Approximate values from a learned model for materials that may not exist:

According to ML-r²SCAN+U and HSE06, Mo₂O₃(PO₄)₂ (space group Pc, no. 7) has a largest longitudinal piezoelectric charge coefficient of 7.0 pC/N.